Formula & Space group & Method & ε∞ \\
\hline
rhombohedral La2TeF4 & R-3m & ML-DFT-HSE06 & 4.4 \\
rhombohedral ScTl3S3 & R3 & ML-DFT-HSE06 & 7.8 \\
trigonal Sr3Ge4B6Ru2O24 & P3 & ML-DFT-HSE06 & 3.4 \\
rhombohedral InCu8B7F40 & R3c & ML-DFT-HSE06 & 2.0 \\
monoclinic BaCdScF7 & C2/c & ML-r2SCAN+U and HSE06 & 2.3 \\
monoclinic Cu2Si2O5 & C2 & ML-DFT-HSE06 & 2.9 \\
orthorhombic SrSm2Se4 & Pnma & ML-r2SCANh & 6.1 \\
tetragonal ordered Rb0.75Na0.25O2 & I-42m & ML-DFT-HSE06 & 2.2 \\